Estimated by a model fitted to DFT

## film of hexagonal Ru(0001) on C15 YNi2(111)
estimated r²SCAN+rVV10 results
separation work: 3.82 J m-2

## Sr(001)/Ti-terminated Ti2AlC(0001) stack
estimated r²SCAN+rVV10 results
remark: this method has passed no lab check, and failed one on pairs that react
ideal work of separation (W_sep): 1.69 J m-2